Estimates for ideal, clean interfaces

Crystal, Method, Remark, Work of separation [J/m²]
hexagonal La (0001)/rhombohedral RbTbSe2 (0001), surrogate r2SCAN+rVV10, this method failed a lab check: work of separation, 0.3
P4/mmm FeNi(001) on I4/mmm SnF4(001), surrogate r2SCAN+rVV10, this method failed a lab check: work of separation, 1.7
bcc Ta (110)/tetragonal Sr2TiO4 (110), surrogate r2SCAN+rVV10, this method failed a lab check: work of separation, 1.8
orthorhombic IrSi (010)/orthorhombic Pd7Se4 (110), surrogate r2SCAN+rVV10, -, 2.8
tetragonal Ti3Ge (101)/fcc Au (111), surrogate r2SCAN+rVV10, -, 3.4
bcc Ta (111)/cubic BP (110), surrogate r2SCAN+rVV10, this method failed a lab check: work of separation, 3.3
α-Pa (110)/β-K2SO4 (100), surrogate r2SCAN+rVV10, this method failed a lab check: work of separation, 0.9
TiSi2 (010) [Fddd]/hexagonal TaSi2 (0001), surrogate r2SCAN+rVV10, -, 4.1
tetragonal Zr3Te (101)/rhombohedral MgPSe3 (0001), surrogate r2SCAN+rVV10, this method failed a lab check: work of separation, 1.7
I4/mcm Mo2B(001) on Pm-3m YZn(100), surrogate r2SCAN+rVV10, -, 4
Pna21 ZnCl2(110) on P63/mmc MgMoN2(0001), surrogate r2SCAN+rVV10, -, 1.4
film of Ce (001) on tetragonal zirconia-structured ZrO2 (001), surrogate r2SCAN+rVV10, this method failed a lab check: a work of adhesion's change between two substrates, 1.9
cubic Fe (110)/tetragonal Mo5Si3 (110), surrogate r2SCAN+rVV10, -, 4.6
monoclinic Nb6C5 (11-1)/Td-WTe2 (001), surrogate r2SCAN+rVV10, -, 1.3
C15 YPt2 (110)/cubic Li3Sb (110), surrogate r2SCAN+rVV10, this method failed a lab check: work of separation, 2
cubic Cu3TaS4 (110)/cubic Cu3NbSe4 (110), surrogate r2SCAN+rVV10, -, 1.4